Machine-learning estimates, not calculations

[estimated r2SCAN+rVV10] film of orthorhombic Nb2B3 (010) on cubic Mg2Sn (110) (remark: this method failed a lab check: work of separation): work of separation = 2.31 J/m2
[estimated r2SCAN+rVV10] film of rhombohedral GaBO3 (10-14) on orthorhombic Ca2Si (100): work of separation = 1.09 J/m2
[estimated r2SCAN+rVV10] film of tetragonal HfH2 (101) on monoclinic BiS2 (110) (remark: this method failed a lab check: work of separation): work of separation = 1.56 J/m2
[estimated r2SCAN+rVV10] film of cubic GaAs (111)B on rhombohedral CdCl2 (0001): work of separation = 0.22 J/m2